Estimated by a model fitted to DFT

{"compound": "cubic LaPb₃(100) covered by bcc W(100)", "method": "ML-estimated r2SCAN+rVV10", "work of separation W_sep [J m⁻²]": 2.8}
{"compound": "hexagonal BaNiO₃(101̄0) covered by hexagonal Ti₂GaC(101̄0)", "method": "ML-estimated r2SCAN+rVV10", "remark": "this method failed a lab check: work of separation", "work of separation W_sep [J m⁻²]": 1.85}
{"compound": "rhombohedral KLaTe₂(0001) covered by B2 TiRe(110)", "method": "ML-estimated r2SCAN+rVV10", "remark": "this method failed a lab check: work of separation", "work of separation W_sep [J m⁻²]": 0.4}
{"compound": "cubic LaMg₂(111) covered by trigonal ZrTe₂(0001)", "method": "ML-estimated r2SCAN+rVV10", "work of separation W_sep [J m⁻²]": 1.33}
{"compound": "tetragonal LuPO₄(100) covered by L21 Co₂FeAl(110)", "method": "ML-estimated r2SCAN+rVV10", "remark": "this method failed a lab check: work of separation", "work of separation W_sep [J m⁻²]": 0.95}
{"compound": "Fm-3m Fe3Al(100) on P-6m2 NbN(10-10)", "method": "ML-estimated r2SCAN+rVV10", "work of separation W_sep [J m⁻²]": 4.37}
{"compound": "wurtz-stannite Cu₂HgSiSe₄(010) covered by fcc Pt(100)", "method": "ML-estimated r2SCAN+rVV10", "remark": "this method failed a lab check: work of separation", "work of separation W_sep [J m⁻²]": 1.96}
{"compound": "Fm-3m Cs2GeF6(110) on I41/amd HfSiO4(101)", "method": "ML-estimated r2SCAN+rVV10", "work of separation W_sep [J m⁻²]": 0.53}